Rough figures, taken from calculations and perturbed at random

Substitutional N on the O sublattice next to Ta on the Hf site in HfO2 (Pca21) was studied in approximate HSE06 (remark: some electrons of N_O–Ta_Hf(-4) may be the host's own; some electrons of Ta_Hf(-3) may be the host's own), where its defect-pair binding energy for N_O(-1) + Ta_Hf(-3) → N_O–Ta_Hf(-4) equals -0.15 eV.